orthorhombic calcium pyrotantalate (Ca2Ta2O7) (Cmc2_1) | ML-r²SCAN | ε_s 49.6
Tl2Pb3I8 (C2/m) | ML-r2SCAN and r2SCAN+rVV10 | ε_s 15.6